Machine-learning estimates, not calculations

- Os(10-10) (P6_3/mmc) covered by V(100) (Im-3m): ML-r²SCAN+rVV10 W_sep 5.9 J/m²
- Pt(111) (Fm-3m) covered by Y5Si3(0001) (P6_3/mcm): ML-r²SCAN+rVV10 W_sep 4 J/m²
- CuZn(110)/Nb2O5(100): ML-r²SCAN+rVV10 (remark: this method failed a lab check: a work of adhesion's change between two substrates) W_sep 0.9 J/m²
- TiGa3(101) (I4/mmm) covered by Mo2C(010) (Pbcn): ML-r²SCAN+rVV10 W_sep 4.1 J/m²